Y4PtTe3 [Cmmm] | ML-r²SCAN | absorptive part of the interband relative permittivity at 1 eV: 12.3
Sr2RuZn6 [P-3m1] | ML-r²SCAN | absorptive part of the interband relative permittivity at 1 eV: 40.9
VZnPd2 [P4/mmm] | ML-r²SCAN | absorptive part of the interband relative permittivity at 1 eV: 44.5
ScTiCSe [P-3m1] | ML-r²SCAN | absorptive part of the interband relative permittivity at 1 eV: 13.4
BaSrLa [Imm2] | ML-r²SCAN | absorptive part of the interband relative permittivity at 1 eV: 31.5
HfCo2B2 [P-6m2] | ML-r²SCAN | absorptive part of the interband relative permittivity at 1 eV: 30.7
ScZrPt2Sn2 [R3m] | ML-r²SCAN | absorptive part of the interband relative permittivity at 1 eV: 4.79
La6PS5 [C2/m] | ML-r²SCAN+rVV10 | absorptive part of the interband relative permittivity at 1 eV: 1.44
Sr4Ca3Au2 [C2/m] | ML-r²SCAN | absorptive part of the interband relative permittivity at 1 eV: 26.1
Ba2Rh2Mg [C2/m] | ML-r²SCAN | absorptive part of the interband relative permittivity at 1 eV: 21.5
IrAg5 [C2/m] | ML-r²SCAN | absorptive part of the interband relative permittivity at 1 eV: 39.0
La4HgSe2S [P4mm] | ML-r²SCAN+rVV10 | absorptive part of the interband relative permittivity at 1 eV: 27.0
CuSbOTe [P4/nmm] | ML-r²SCAN | absorptive part of the interband relative permittivity at 1 eV: 12.3
Sc3ZrAl8 [R3m] | ML-r²SCAN | absorptive part of the interband relative permittivity at 1 eV: 29.4
Li8Bi2BAs6Rh3 [P-62m] | ML-r²SCAN | absorptive part of the interband relative permittivity at 1 eV: 20.4
AlIr2Pt9 [Fmmm] | ML-r²SCAN | absorptive part of the interband relative permittivity at 1 eV: 68
Hf6MnRh5 [Immm] | ML-r²SCAN | absorptive part of the interband relative permittivity at 1 eV: 23.6
Ti3Ga12In [P4/mmm] | ML-r²SCAN | absorptive part of the interband relative permittivity at 1 eV: 56
TaCoGa [P-6m2] | ML-r²SCAN | absorptive part of the interband relative permittivity at 1 eV: 16.6
Ga2Si2H2RhW2 [P3m1] | ML-r²SCAN | absorptive part of the interband relative permittivity at 1 eV: 17.7
BaPd3In2 [P6/mmm] | ML-r²SCAN | absorptive part of the interband relative permittivity at 1 eV: 32.0
Sr2Sc2In [C2/m] | ML-r²SCAN | absorptive part of the interband relative permittivity at 1 eV: 28.5
InP2 [Cmmm] | ML-r²SCAN | absorptive part of the interband relative permittivity at 1 eV: 3.20
Fe2CuAg [I4/mmm] | ML-r²SCAN | absorptive part of the interband relative permittivity at 1 eV: 23.9
NaCo9Si4 [I4/mcm] | ML-r²SCAN | absorptive part of the interband relative permittivity at 1 eV: 38.1
NiIrGaAl [P4mm] | ML-r²SCAN | absorptive part of the interband relative permittivity at 1 eV: 22.2
Y7Sc12In10AgGe7 [Pnma] | ML-r²SCAN | absorptive part of the interband relative permittivity at 1 eV: 28.4
TbPdC2 [Amm2] | ML-r²SCAN | absorptive part of the interband relative permittivity at 1 eV: 5.56
Ca2RhBe2 [P-3m1] | ML-r²SCAN | absorptive part of the interband relative permittivity at 1 eV: 17.6
Pt7Pd [Fm-3m] | ML-r²SCAN | absorptive part of the interband relative permittivity at 1 eV: 36.0
CaIr2Ga3 [Cmcm] | ML-r²SCAN | absorptive part of the interband relative permittivity at 1 eV: 33.8
Ti3Ru4Al [Pmmm] | ML-r²SCAN | absorptive part of the interband relative permittivity at 1 eV: 10.8